At the ML-r²SCAN+rVV10 level, Nb$_{3}$TeF$_{7}$ (P$\bar{3}$m1) shows a linear pressure coefficient of E$_{g}$ of 4 meV/GPa.

According to ML-r²SCAN, SrMg$_{2}$Ga$_{2}$N$_{4}$ (Cm) has a linear pressure coefficient of E$_{g}$ of 46 meV/GPa.

At the ML-r²SCAN level, MnCrO$_{2}$ (R3m) shows a linear pressure coefficient of E$_{g}$ of -4 meV/GPa.

According to ML-r²SCAN+rVV10, Rb$_{8}$Al$_{2}$O$_{7}$ (P2$_{1}$/c) has a linear pressure coefficient of E$_{g}$ of 126 meV/GPa.